Estimated by a model fitted to DFT

| crystal | space group | case | functional | remark | result |
|---|---|---|---|---|---|
| 3C-silicon carbide | F$\bar{4}$3m | substitutional F on the Si site adjacent to a vacancy on the C sublattice | surrogate HSE06 | - | binding energy (positive if they attract) (between neutral defects) 3.82 eV |
| diamond-cubic silicon | Fd$\bar{3}$m | Co hopping between interstitial positions, 2+ charge state | ML-HSE06 | - | migration barrier 0.65 eV |
| ferroelectric orthorhombic hafnium oxide | - | substitutional N on the O site adjacent to N at an interstitial site | ML-estimated HSE06 | shallow levels aren't counted | transition level above valence band (+2/+1) 2.19 eV |
| wurtzite gallium nitride | P6$_{3}$mc | substitutional C on the Ga site adjacent to substitutional Na on the Ga site | ML-estimated HSE06 | - | binding energy (positive if they attract) (Fermi level at the conduction band's bottom) 1.67 eV |
| α-quartz SiO2 | P3221 | B on Si's site next to Br on O's site | surrogate HSE06 | shallow levels aren't counted | transition level above valence band (0/-2) 7.12 eV |
| β-gallium oxide | C2/m | substitutional Mo on the Ga site adjacent to substitutional Ti on the Ga site | estimated HSE06 | - | binding energy (positive if they attract) (Mo_Ga(0) + Ti_Ga(0) → Mo_Ga–Ti_Ga(0)) 0.05 eV |
| baddeleyite (zirconia) | - | substitutional In on the Zr site adjacent to substitutional Mg on the Zr site | ML-estimated HSE06 | shallow levels aren't counted | transition level above valence band (-1/-3) 1.73 eV |
| bixbyite indium oxide | Ia$\bar{3}$ | substitutional Be on the In site adjacent to substitutional I on the O site | ML-estimated HSE06 | - | binding energy (positive if they attract) (Be_In(+1) + I_O(+1) → Be_In–I_O(+2)) 2.1 eV |